Estimated by a model fitted to DFT

At the estimated hybrid DFT (HSE06) level, a defect pair of Hf-site Ba and interstitial Fe in baddeleyite-type HfO₂ shows a binding energy of the complex for (Ba_Hf-Feᵢ)⁻² from Ba_Hf⁻² + Feᵢ⁰ (positive means attraction) of 0.39 eV. According to ML-predicted hybrid DFT (HSE06), O on N's site next to interstitial Be in wurtzite GaN [P63mc] has a binding energy of the complex for p-type limit, EF = Ev (positive means attraction) of -1.23 eV.